According to ML-r2SCAN+U, CaMn(CO3)2 [R-3] has a predicted direct band gap of 4.6 eV.